Formula  Space group  Theory  Formation energy from the elements [eV atom⁻¹]
AuPt4Y  No. 216  ML-DFT-r2SCAN  -0.8
CuPtSc6Zn2  No. 2  ML-DFT-r2SCAN  -0.5
Ge5N8Zn2  No. 12  ML-DFT-r2SCAN  -0.1
TaNbAl8Fe2  F-43m  ML-DFT-r2SCAN  -0.2